Estimated by a model fitted to DFT

Calculations on P6222 NbSi2(10-10) on I4/mmm CaO2(001) with estimated r2SCAN+rVV10 (remark: this method failed a lab check: work of separation) yield an ideal work of separation of 5.53 J/m^2.

Calculations on P21/c Ca3WO6(10-1) on P21/c Ba2TiO4(001) with estimated r2SCAN+rVV10 yield an ideal work of separation of 1.34 J/m^2.

Calculations on Pm-3m CoAl(110) on Fd-3m Ge(110) with estimated r2SCAN+rVV10 (remark: this method failed a lab check: work of separation) yield an ideal work of separation of 2.66 J/m^2.

Calculations on the cerium(111)/rock salt-structured titanium carbide (110) interface with estimated r2SCAN+rVV10 (remark: this method has passed no lab check, and failed one on pairs that react) yield an ideal work of separation of 4.06 J/m^2.

Calculations on magnesium oxide (100) (Fm-3m) grown on zinc telluride (100) (F-43m) with estimated r2SCAN+rVV10 yield an ideal work of separation of 0.59 J/m^2.

With estimated r2SCAN+rVV10, we obtain for LaRh(010) (Cmcm) grown on aluminum phosphide (110) (F-43m) (remark: this method failed a lab check: work of separation) an ideal work of separation of 1.3 J/m^2.

With estimated r2SCAN+rVV10, we obtain for Ia-3 AgSbF6(100) on Pnma PbBr2(100) an ideal work of separation of 0.33 J/m^2.

With estimated r2SCAN+rVV10, we obtain for I-42d AgAlS2(110) on I-42d CaGeN2(110) an ideal work of separation of 1.05 J/m^2.

Calculations on technetium(10-11) (P63/mmc) grown on barium bromide (101) (Pnma) with estimated r2SCAN+rVV10 (remark: this method failed a lab check: work of separation) yield an ideal work of separation of 0.86 J/m^2.

Calculations on aluminum diboride (10-11) (P6/mmm) grown on strontium chloride (111) (Fm-3m) with estimated r2SCAN+rVV10 (remark: this method failed a lab check: work of separation) yield an ideal work of separation of 0.37 J/m^2.

Calculations on HgIn(01-12) (R-3m) grown on FeAl6(001) (Cmcm) with estimated r2SCAN+rVV10 yield an ideal work of separation of 1.63 J/m^2.

Calculations on copper germanium telluride (121) (Imm2) grown on aluminum titanate (010) (Cmcm) with estimated r2SCAN+rVV10 (remark: this method failed a lab check: work of separation) yield an ideal work of separation of 0.43 J/m^2.

With estimated r2SCAN+rVV10, we obtain for Ti2AlN(0001) (P63/mmc) grown on TaRu(101) (P4/mmm) an ideal work of separation of 4.92 J/m^2.

Calculations on cobalt disilicide (111) (Fm-3m) grown on barium bromide (001) (Pnma) with estimated r2SCAN+rVV10 (remark: this method failed a lab check: work of separation) yield an ideal work of separation of 0.47 J/m^2.

With estimated r2SCAN+rVV10, we obtain for palladium(100) (Fm-3m) grown on beryllium(10-10) (P63/mmc) an ideal work of separation of 4.74 J/m^2.

Calculations on SrSn(010) (Cmcm) grown on indium(101) (I4/mmm) with estimated r2SCAN+rVV10 yield an ideal work of separation of 0.96 J/m^2.

Calculations on Pnma BaI2(001) on Fd-3m C(111) with estimated r2SCAN+rVV10 yield an ideal work of separation of 0.55 J/m^2.

With estimated r2SCAN+rVV10, we obtain for bismuth vanadate (010) (Pbcn) grown on zinc hexafluorostannate (01-12) (R-3) an ideal work of separation of 0.76 J/m^2.

With estimated r2SCAN+rVV10, we obtain for I4/mmm MoSi2(101) on R-3m PtCoO2(01-12) an ideal work of separation of 2.76 J/m^2.

Calculations on trinickel silicide (111) (Pm-3m) grown on beryllium(0001) (P63/mmc) with estimated r2SCAN+rVV10 yield an ideal work of separation of 3.87 J/m^2.

Calculations on Fd-3m Ge(100) on R-3m CuAlO2(01-12) with estimated r2SCAN+rVV10 yield an ideal work of separation of 0.84 J/m^2.

With estimated r2SCAN+rVV10, we obtain for Pd5B2(201) (C2/c) grown on YNi2(111) (Fd-3m) an ideal work of separation of 3.79 J/m^2.

With estimated r2SCAN+rVV10, we obtain for Y3Ge4(001) (Cmcm) grown on AlGaN2(110) (Pmc21) [wurtzite (10-10)] (remark: this method failed a lab check: work of separation) an ideal work of separation of 2.53 J/m^2.

With estimated r2SCAN+rVV10, we obtain for yttrium monosilicide (010) (Cmcm) grown on RbLaO2(0001) (R-3m) (remark: this method failed a lab check: work of separation) an ideal work of separation of 0.23 J/m^2.